The numbers that follow are not calculations or measurements: all are machine-learned estimates of what the specified method would give. Some random noise has been added.

The neutral-pair binding energy for the 1NN complex of an extra Co atom between lattice sites with H at an interstitial site in ZrO2, according to surrogate HSE06, is about 0.5 eV.
Using surrogate HSE06, we find that the pair binding energy (neutral charge states, negative if unbound) for the first-neighbour pair formed by substitutional N on the F site and the vanadium interstitial in CaF2 (Fm-3m) is about 7.4 eV.
The short answer is that the surrogate HSE06 neutral binding energy (referenced to the two isolated neutral defects, positive if pairing is favoured) for Cl on the O sublattice directly beside Sc at a site normally held by Ga in β-Ga2O3 is 0.2 eV.
As for InP containing one Ti atom in place of a host In atom and Sb on the In sublattice as nearest neighbours (remark: all defects neutral), the binding energy with surrogate HSE06 comes out at 0.7 eV.
In the surrogate HSE06 description of the 1NN complex of Ti occupying one Sc site with the Ba_Sc substitutional defect in bixbyite Sc2O3, the pair dissociation energy (energy needed to split the neutral pair into isolated neutral defects) is about 4.6 eV.
With surrogate HSE06, the binding energy for the first-neighbour pair formed by the Pd_W substitutional defect and Pd occupying one W site in WS2 (P63/mmc) (remark: all defects neutral) is 1.0 eV.
Here the pair binding energy (neutral charge states, negative if unbound) for the 1NN complex of the Ti_i defect with an extra Ti atom between lattice sites in bixbyite In2O3 is given by surrogate HSE06 as -0.6 eV.
Surrogate HSE06 puts the neutral binding energy (referenced to the two isolated neutral defects, positive if pairing is favoured) for the B interstitial with the Zn_i defect as its nearest neighbour in zinc-blende InP at 1.7 eV.
Using surrogate HSE06, we find that the binding energy (cost of moving the two defects far apart, all species neutral) for interstitial Nb as a nearest neighbour of La occupying one Y site in Y2O3 is 1.1 eV.
Going by surrogate HSE06, the neutral-pair binding energy for Ti at a site normally held by Zn and one Al atom in an interstitial position on neighbouring sites in zinc-blende ZnS should be 1.17 eV.
